{"compound": "LiNGe2O6", "space_group": "No. 15", "method": "ML-r²SCAN+U and HSE06", "ion-clamped dielectric constant": 2.93}
{"compound": "CsAuSrS3", "space_group": "No. 12", "method": "ML-r²SCAN", "electronic part of the relative permittivity at the r²SCAN level": 5.18}
{"compound": "Ca2Si3Se8", "space_group": "No. 52", "method": "ML-HSE", "ion-clamped dielectric constant": 5.24}
{"compound": "Cu3Zn2SbO6", "space_group": "No. 167", "method": "ML-r²SCAN", "electronic part of the relative permittivity at the r²SCAN level": 5.37}